{"formula": "La2Mn2Si2P", "sg": "C2/m, no. 12", "xc": "ML-DFT (r2SCAN)", "Debye temperature [K]": 373}
{"formula": "Ca2Ti3MnO9", "sg": "C2/m, no. 12", "xc": "ML-r2SCAN+U", "Debye temperature [K]": 622}
{"formula": "TiV3SiB", "sg": "Cm, no. 8", "xc": "ML-DFT (r2SCAN)", "Debye temperature [K]": 690}
{"formula": "Zr5MnSb2", "sg": "I4/mcm, no. 140", "xc": "ML-DFT (r2SCAN)", "Debye temperature [K]": 333}